According to ML-r²SCAN, cubic EuSn3(110) surface (space group Pm-3m, cubic) has a work function of 3.70 eV.
According to ML-r²SCAN+rVV10, hexagonal BeCClSc(11-20) surface (space group P63mc, hexagonal) (from the bulk band edges) has an ionization potential of 4.67 eV.
According to ML-r²SCAN, orthorhombic AlMg3Sn2 (space group Cmmm, orthorhombic) has a plasma frequency of 8.41 eV.
According to ML-r²SCAN, the Pt host with Zr solute at T = 600 K has a free energy of segregation to grain boundaries of -0.18 eV.
At the ML-HSE06 with spin–orbit coupling level, the interface of CdSe with Hg0.5Zn0.0625Mg0.4375Te on a (001) CdTe substrate (remark: this method failed a lab check) shows a hole barrier from the first layer into the second of -0.41 eV.
At the ML model of a dielectric-dependent hybrid with spin–orbit coupling level, β-Al1.25Ga0.75O3/β-Al0.75Ga1.25O3 on β-Al0.25In0.25Ga1.5O3(010) (remark: this method failed a lab check) shows a hole barrier from the first layer into the second of -0.09 eV.
At the ML-r²SCAN level, amorphous Te41Si37S22 (remark: a learned potential made the glass) shows a static dielectric constant of 8.2.
According to ML-r²SCAN with HSE06's shift, amorphous Se40Sb33Ge27 (remark: a learned potential made the glass; this method failed a lab check) has an estimated Tauc gap of 0.58 eV.